Task: estimate the ML-r2SCAN+rVV10 result for double-layer HfTe$_2$ (remark: this method failed a lab check).
Answer: separation energy per unit area 0.310 J/m2

Q: What does ML-r2SCAN give for tetragonal Rh$_4$Ni$_5$Cu in No. 123?
A: The predicted band-gap energy is 0.00 eV.

Q: What does ML-HSE06 + SOC give for the GaN/In$_{0.0625}$Al$_{0.3125}$Ga$_{0.625}$N heterojunction on AlN(10$\bar{1}$0) (remark: this method failed a lab check)?
A: The conduction band offset of In$_{0.0625}$Al$_{0.3125}$Ga$_{0.625}$N with respect to GaN is 0.12 eV.

Q: What does ML-r2SCAN+rVV10 give for rhombohedral Pu$_4$P$_2$RuICl$_6$ in No. 166?
A: The plasma frequency is 0.63 eV.